These notes report only estimates from a machine-learned model of what the named methods would give, not calculations or measurements. Some random noise has been added.

Applied to P<sub>Te</sub>–Zr<sub>i</sub> in ZnTe, ML-estimated HSE06 gives the binding energy of the complex for neutral pair from neutral constituents (isolated defects minus complex) as 2.53 eV.
For the complex formed by Ga-site Sc and Ni in an interstitial position in gallium(III) phosphide, the ML-estimated HSE06 association energy (energy released on pairing) for neutral defects is 0.8 eV.
Next is Cl on N's site next to Mo on Al's site in wurtzite AlN (P63mc), where ML-estimated HSE06 puts the E_b for neutral defects (positive = bound) at 0.5 eV.
For P on O's site next to Ru on Ti's site in anatase TiO2 (I41/amd), the binding energy of the complex for neutral pair from neutral constituents (energy cost of separating the pair) expected from ML-estimated HSE06 is about 1.8 eV.
For an As–Ag defect pair (As(Ga)–Ag(i)) in beta-Ga2O3 (C2/m), the ML-estimated HSE06 binding energy (positive if they attract) (between neutral defects) is 0.34 eV.
If ML-estimated HSE06 is used for a rhenium atom occupying a silicon lattice site neighboring a zirconium atom occupying a silicon lattice site in 4H-SiC, the resulting binding energy (positive if they attract) (between neutral defects) is about 0.6 eV.
For the complex formed by a B interstitial and a F dopant on an O site in hafnon (HfO$_{4}$Si), we find the ML-estimated HSE06 binding energy (neutral pair from neutral constituents, positive = bound) to be -0.1 eV.
Within the ML-estimated HSE06 approximation, the pair binding energy (neutral defects, isolated defects minus complex) for Cl substituting for S neighboring Si substituting for W in tungstenite (WS2) (P63/mmc) takes the value 2.0 eV.
Based on ML-estimated HSE06, the binding energy of the complex (neutral defects, positive means attraction) for interstitial F next to interstitial Sc in CaF2 (Fm-3m) is estimated at 6.8 eV.
Within the ML-estimated HSE06 approximation, the pairwise binding energy for substitutional In on the Mo site directly beside an added Ag atom on top of the layer in single-layer MoSe$_{2}$ (remark: all defects neutral) takes the value about 1.60 eV.
The ML-estimated HSE06 number for the binding energy Eb for neutral pair from neutral constituents (positive means attraction) of the tellurium-lithium pair (Te_S–Li_i) in zinc-blende ZnS is 0.45 eV.
When Mg on the Sn site paired with interstitial O in cassiterite (tin(IV) oxide) is treated with ML-estimated HSE06, the binding energy of the complex (neutral pair from neutral constituents, positive = bound) is about 1.0 eV.
For a system consisting of Se on As's site next to interstitial Ag in zinc-blende GaAs (F-43m), the ML-estimated HSE06 pairing energy for neutral defects (> 0 is attractive) is 0.1 eV.
As for a complex of a Bi dopant on a Sb site and a F dopant on a Sb site in zinc-blende gallium(III) antimonide, the association energy for neutral defects (energy cost of separating the pair) with ML-estimated HSE06 comes out at 0.48 eV.
We consider the Mn_Ga–Co_Ga complex in GaN, for which the ML-estimated HSE06 pairing energy (neutral pair from neutral constituents, isolated defects minus complex) is 1.3 eV.
Note that the ML-estimated HSE06 binding energy of the complex (isolated defects minus complex) for neutral defects for the Au_Hf-V_Si associate in zircon-type HfSiO4 is 1.2 eV.
The ML-estimated HSE06 prediction for the binding energy of the complex (isolated defects minus complex) for neutral defects of a v_Ga-Cr_Ga pair in IGZO (InGaZnO4) (No. 10, long-range-ordered alloy) is 2.2 eV.
For a system consisting of a zinc interstitial adjacent to a substitutional nitrogen impurity at the oxygen site in cubic indium sesquioxide, the ML-estimated HSE06 Eb (positive = bound) for neutral pair from neutral constituents is about 3.0 eV.
